ML estimates for real and hypothetical materials:

We ran ML-r2SCAN meta-GGA on the Mg_Pt + Pt_Mg antisite pair in Mg₃Pt₂ [P3̄m1, trigonal] (charge: 0) and found that its formation energy of a pair of neighbouring anti-site defects is 2.4 eV.
We ran ML-r2SCAN meta-GGA on the Sb_Sr + Sr_Sb antisite pair in strontium metaantimonate [P3̄1m, trigonal] (charge: 0) and found that its formation energy of a pair of neighbouring anti-site defects is 7.8 eV.
When the Si_C + C_Si antisite pair in C₆Hf₆Ni₄S₁₈Si₉ [P4/mmm, tetragonal] (charge: 0) is calculated with ML-r2SCAN+rVV10, the formation energy of a pair of neighbouring anti-site defects is 4.1 eV.
We ran ML-r2SCAN meta-GGA on the Lu_Sn + Sn_Lu antisite pair in CLu₂Sn [R3̄m, rhombohedral] (charge: 0) and found that its formation energy of a pair of neighbouring anti-site defects is 4.6 eV.